{"formula": "BiScTe3", "sg": "R3m, No. 160", "case": "(0001) facet", "xc": "ML-r²SCAN", "surface energy per unit area [J m-2]": 0.06}
{"formula": "Ba3Fe6O5Ru4Y6", "sg": "P3m1, No. 156", "case": "(10-10) facet", "xc": "ML-r2SCAN+rVV10", "surface energy per unit area [J m-2]": 1.32}
{"formula": "Cd3Te8Zn5", "sg": "P-4, No. 81", "case": "(0 0 1) facet", "xc": "ML-r²SCAN", "surface energy per unit area [J m-2]": 0.38}
{"formula": "ScHf3C2S2", "sg": "P3m1", "case": "(0001) surface", "xc": "ML-RPBE", "surface energy per unit area [J m-2]": 1.30}
{"formula": "Ca2O4Ti", "sg": "Fmm2, No. 42", "case": "(1 0 0) facet", "xc": "ML-PBEsol", "surface energy per unit area [J m-2]": 0.93}
{"formula": "Ca4Rh3V", "sg": "I4/mcm, No. 140", "case": "(2 1 1) facet", "xc": "ML-r²SCAN", "surface energy per unit area [J m-2]": 0.89}
{"formula": "NbVO5", "sg": "I-4", "case": "(101) surface", "xc": "ML-r²SCAN", "surface energy per unit area [J m-2]": 0.69}
{"formula": "YGaMg", "sg": "P63/mmc", "case": "(11-20) surface", "xc": "ML-r²SCAN", "surface energy per unit area [J m-2]": 1.16}